formula  symmetry  system  method  remark  result
NaAgHfS$_{3}$(152) slab  Cmcm  -  ML-r2SCAN+rVV10  -  surface energy per unit area 0.59 J m-2
MgIn$_{3}$Ru$_{4}$O$_{16}$  P2  -  ML-r²SCAN  -  modulus of rigidity 74 GPa
As$_{2}$Se$_{3}$(010) (P2$_{1}$/c) covered by RbNdSe$_{2}$(10-14) (R-3m)  -  -  ML-r2SCAN+rVV10 with HSE06 band edges  4f levels left out  E$_{v}$(film) - E$_{v}$(substrate) 0.36 eV
ScBe/a-ZrO$_{2}$  -  -  ML-r²SCAN  a learned potential made the glass  unrelaxed work of separation 4.47 J m-2
BaB$_{4}$N$_{5}$H  P2$_{1}$/c  B_Ba + Ba_B antisite pair, charge: 0  ML-r²SCAN  -  formation energy of a close antisite pair 7.53 eV
Cs$_{2}$K$_{4}$CdO$_{4}$  P6$_{3}$mc  -  ML-r²SCAN  -  ε$_{elec}$ from r2SCAN 3.37
amorphous lanthanum silicon aluminum oxide (La$_{0.5}$Si$_{0.37}$Al$_{0.13}$O$_{1.685}$)  -  -  ML-r²SCAN  a learned potential made the glass  energy of formation -3.41 eV/atom
amorphous Ni49Y51  -  -  ML-r²SCAN  a learned potential made the glass  ρ 5.97 g/cm3
InGaP$_{2}$(001) covered by Pd$_{2}$As  -  -  ML-r²SCAN  -  interfacial energy σ 0.40 J m-2
Ru alloyed with Bi (T = 600 K)  -  -  ML-r²SCAN  -  segregation free energy at grain boundaries (ΔF$_{seg}$) -1.05 eV
GaAu  P4/nmm  -  ML-PBEsol + SOC  -  electron-phonon resistivity at 300 K 14.4 μΩ-cm
ScFe$_{3}$Si$_{4}$(121) slab  Pm  -  ML-RPBE  -  RPBE ΔE$_{ads}$(*N) -0.70 eV
Ti$_{3}$V$_{3}$Ga$_{2}$C$_{2}$N$_{2}$  Ima2  -  ML-r2SCAN, from the Fermi surface  -  ⟨ω$_{p}$⟩ 2.31 eV
amorphous Zr49Si27Y24 oxide  -  -  ML-r2SCAN+rVV10  a learned potential made the glass  ρ 4.63 g/cm3
Ti3Sn7O20  Cmmm  Ga on Sn's site  ML-r2SCAN with HSE06 band edges  further charges may be stable  charge-state transition level (0/−) referenced to the VBM 0.62 eV
Na$_{2}$CeYTe$_{4}$  P2/m  -  ML-r2SCAN+rVV10  -  formation energy from the elements -1.58 eV/atom
Ta$_{16}$Ti$_{8}$Nb$_{32}$Fe$_{3}$W$_{21}$  R-3m  -  ML-r²SCAN  -  modulus of rigidity 70 GPa
RbNaMoF$_{6}$  P-31c  -  ML-HSE  -  ε$_{∞}$ 1.95
Al$_{x}$Ga$_{1-x}$As (x = 0.375)/In$_{0.125}$Al$_{0.875}$As$_{0.125}$P$_{0.875}$ interface, pseudomorphic on InP(110)  -  -  ML-HSE06 + SOC  this method failed a lab check  E$_{v}$(first layer) - E$_{v}$(second layer) 0.51 eV
SrSiN$_{2}$  P2$_{1}$/c  neutral N monovacancy, N-rich conditions  ML-r²SCAN  -  defect formation energy 4.55 eV
amorphous lanthanum zirconium magnesium tin oxide (La$_{0.4}$Zr$_{0.3}$Mg$_{0.18}$Sn$_{0.12}$O$_{1.62}$)  -  -  ML-r2SCAN with HSE06's shift  a learned potential made the glass; this method failed a lab check  estimated E$_{g}$ (Tauc) 4.96 eV
Y$_{2}$Zn$_{2}$Ge$_{3}$  Cmcm  -  ML-r²SCAN  -  modulus of rigidity 42.2 GPa
crystalline MgC/a-ZrO$_{2}$  -  -  ML-r²SCAN  a learned potential made the glass; this method failed a lab check  Φ$_{m}$,eff 3.57 eV
Ca$_{2}$Al$_{2}$Se$_{5}$  P-3m1  -  ML-HSE  -  estimated E$_{gap}$ 1.65 eV